Predictions of a model fitted to DFT for materials that may not exist (not first-principles results).

According to ML-HSE06 + SOC, In0.1875Ga0.8125N/In0.125Al0.875N on GaN(0001) (remark: this method failed a lab check) has a hole barrier from the first layer into the second of 0.65 eV.
According to ML-HSE06 + SOC, Zn0.1875Cd0.8125Se/In0.4375Ga0.5625Sb on GaSb(001) (remark: this method failed a lab check) has a hole barrier from the first layer into the second of -1.52 eV.
At the ML-HSE06 + SOC level, the InAs/In$_{0.625}$Ga$_{0.375}$As$_{0.5625}$Sb$_{0.4375}$ heterojunction on GaSb(110) (remark: this method failed a lab check) shows a hole barrier from the first layer into the second of -0.35 eV.
According to ML-HSE06 + SOC, the AlP/Ga$_{0.75}$Al$_{0.25}$P heterojunction on GaP(110) (remark: this method failed a lab check) has a hole barrier from the first layer into the second of -0.44 eV.
At the ML-HSE06 + SOC level, the In$_{0.375}$Ga$_{0.625}$As$_{0.875}$Sb$_{0.125}$/In$_{0.1875}$Ga$_{0.8125}$As$_{0.25}$Sb$_{0.75}$ heterojunction on InP(001) (remark: this method failed a lab check) shows a hole barrier from the first layer into the second of -0.54 eV.
At the ML-HSE06 + SOC level, the Mg$_{0.25}$Zn$_{0.75}$Se/AlP$_{0.625}$As$_{0.375}$ heterojunction on GaAs(001) (remark: this method failed a lab check) shows a hole barrier from the first layer into the second of -0.45 eV.
According to ML-HSE06 + SOC, the In$_{0.375}$Al$_{0.4375}$Ga$_{0.1875}$As/In$_{0.75}$Al$_{0.25}$As$_{0.25}$P$_{0.75}$ heterojunction on InP(001) (remark: this method failed a lab check) has a hole barrier from the first layer into the second of 0.22 eV.
At the ML-HSE06 + SOC level, the GaSb$_{0.6875}$P$_{0.3125}$/Al$_{0.3125}$In$_{0.6875}$As heterojunction on GaAs(001) (remark: this method failed a lab check) shows a hole barrier from the first layer into the second of 0.66 eV.
According to ML-HSE06 + SOC, the Ga$_{0.5}$In$_{0.5}$Sb/Al$_{0.9375}$In$_{0.0625}$As heterojunction on GaSb(001) (remark: this method failed a lab check) has a hole barrier from the first layer into the second of 0.95 eV.
At the ML-HSE06 + SOC level, Ge0.875Sn0.125/Si0.46875Ge0.53125 on Si0.28125Ge0.71875(001) (remark: this method failed a lab check) shows a hole barrier from the first layer into the second of 0.67 eV.
At the ML-HSE06 + SOC level, the In$_{0.75}$Ga$_{0.25}$As$_{0.25}$P$_{0.75}$/Mg$_{0.6875}$Zn$_{0.3125}$Te heterojunction on InP(001) (remark: this method failed a lab check) shows a hole barrier from the first layer into the second of 0.00 eV.
At the ML-HSE06 + SOC level, the InP$_{0.25}$As$_{0.75}$/Al$_{0.6875}$Ga$_{0.3125}$As$_{0.6875}$Sb$_{0.3125}$ heterojunction on InP(001) (remark: this method failed a lab check) shows a hole barrier from the first layer into the second of -0.01 eV.
At the ML-HSE06 + SOC level, MgS/Hg0.6875Mg0.3125S on GaAs(110) (remark: this method failed a lab check) shows a hole barrier from the first layer into the second of -1.34 eV.
At the ML-HSE06 + SOC level, the GaSb$_{0.6875}$P$_{0.3125}$/Ge heterojunction on Si$_{0.25}$Ge$_{0.75}$(110) (remark: this method failed a lab check) shows a hole barrier from the first layer into the second of 0.15 eV.
According to ML-HSE06 + SOC, the Ga$_{0.0625}$Al$_{0.9375}$N/In$_{0.25}$Al$_{0.625}$Ga$_{0.125}$N heterojunction on GaN(0001) (remark: this method failed a lab check) has a hole barrier from the first layer into the second of -0.38 eV.
According to ML-HSE06 + SOC, the Ga$_{0.9375}$Al$_{0.0625}$N/Ga$_{0.625}$In$_{0.375}$N heterojunction on AlN(0001) (remark: this method failed a lab check) has a hole barrier from the first layer into the second of -0.54 eV.
According to ML-HSE06 + SOC, the AlSb$_{0.125}$P$_{0.875}$/Cd$_{0.6875}$Zn$_{0.3125}$S heterojunction on GaAs(001) (remark: this method failed a lab check) has a hole barrier from the first layer into the second of 1.10 eV.
At the ML-HSE06 + SOC level, the Ga$_{0.1875}$Al$_{0.8125}$As/MgSe heterojunction on InP(001) (remark: this method failed a lab check) shows a hole barrier from the first layer into the second of 1.69 eV.
At the ML-HSE06 + SOC level, the GaSb/Zn$_{0.3125}$Cd$_{0.25}$Mg$_{0.4375}$Se heterojunction on GaSb(110) (remark: this method failed a lab check) shows a hole barrier from the first layer into the second of 1.83 eV.
At the ML-HSE06 + SOC level, the CdSe/Hg$_{0.25}$Cd$_{0.3125}$Mg$_{0.4375}$Se heterojunction on ZnTe(001) (remark: this method failed a lab check) shows a hole barrier from the first layer into the second of 0.12 eV.
At the ML-HSE06 + SOC level, the In$_{0.875}$Ga$_{0.125}$As$_{0.4375}$P$_{0.5625}$/Ga$_{0.625}$In$_{0.375}$As heterojunction on Ge(110) (remark: this method failed a lab check) shows a hole barrier from the first layer into the second of -0.15 eV.
According to ML-HSE06 + SOC, the In$_{0.75}$Ga$_{0.25}$As$_{0.75}$Sb$_{0.25}$/In$_{0.8125}$Ga$_{0.1875}$As$_{0.5}$P$_{0.5}$ heterojunction on InP(110) (remark: this method failed a lab check) has a hole barrier from the first layer into the second of 0.63 eV.
At the ML-HSE06 + SOC level, the AlP/GaP$_{0.3125}$As$_{0.6875}$ heterojunction on AlAs$_{0.75}$P$_{0.25}$(001) (remark: this method failed a lab check) shows a hole barrier from the first layer into the second of -0.84 eV.
According to ML-HSE06 + SOC, the Ga$_{0.3125}$Al$_{0.6875}$P/AlP$_{0.875}$As$_{0.125}$ heterojunction on Al$_{0.0625}$Ga$_{0.9375}$As(001) (remark: this method failed a lab check) has a hole barrier from the first layer into the second of 0.14 eV.
According to ML-HSE06 + SOC, the Al$_{0.5625}$Ga$_{0.4375}$As$_{0.6875}$P$_{0.3125}$/In$_{0.1875}$Al$_{0.5}$Ga$_{0.3125}$As$_{0.4375}$P$_{0.5625}$ heterojunction on InP(001) (remark: this method failed a lab check) has a hole barrier from the first layer into the second of 0.10 eV.
According to ML-HSE06 + SOC, the Ga$_{0.8125}$Al$_{0.1875}$As/Sn$_{0.0625}$Si$_{0.9375}$ heterojunction on Si(001) (remark: this method failed a lab check) has a hole barrier from the first layer into the second of 0.13 eV.
At the ML-HSE06 + SOC level, the Ga$_{0.0625}$In$_{0.9375}$As/In$_{0.5625}$Al$_{0.3125}$Ga$_{0.125}$As heterojunction on InP(001) (remark: this method failed a lab check) shows a hole barrier from the first layer into the second of 0.28 eV.
At the ML-HSE06 + SOC level, the In$_{0.0625}$Al$_{0.75}$Ga$_{0.1875}$N/Ga$_{0.9375}$Al$_{0.0625}$N heterojunction on GaN(0001) (remark: this method failed a lab check) shows a hole barrier from the first layer into the second of -0.37 eV.
At the ML-HSE06 + SOC level, the Al$_{0.8125}$In$_{0.1875}$As/Al$_{0.6875}$In$_{0.3125}$As heterojunction on AlAs$_{0.4375}$Sb$_{0.5625}$(110) (remark: this method failed a lab check) shows a hole barrier from the first layer into the second of -0.05 eV.
According to ML-HSE06 + SOC, the Ge$_{0.78125}$Si$_{0.21875}$/Ge$_{0.6875}$Si$_{0.3125}$ heterojunction on Si(001) (remark: this method failed a lab check) has a hole barrier from the first layer into the second of 0.10 eV.
According to ML-HSE06 + SOC, the GaSb/Cd$_{0.8125}$Hg$_{0.1875}$S heterojunction on InP(110) (remark: this method failed a lab check) has a hole barrier from the first layer into the second of 2.02 eV.
At the ML-HSE06 + SOC level, In0.875Ga0.125As/Hg0.4375Mg0.5625S on GaSb(001) (remark: this method failed a lab check) shows a hole barrier from the first layer into the second of 1.10 eV.